Mg16Sc2Al3V18Au3 (P3m1) was studied in ML-DFT (r2SCAN), where its bulk elastic modulus equals 74 GPa.